Estimated by a model fitted to DFT

## HfO2 [Pca21], Te_O–V_O pair with charge +2, polar orthorhombic
ML-predicted r2SCAN results
long-range migration barrier: 2.33 eV